crystal, symmetry, system, method, result
Sr2FeScS5, #146, 300 K, ML-r²SCAN+U, isotopically pure lattice thermal conductivity 1.33 W/(m K)
In6MoO12, #25, -, ML-r²SCAN, mean lattice thermal conductivity with one isotope of each element at 300 K by the Boltzmann equation in r2SCAN 2.33 W/(m K)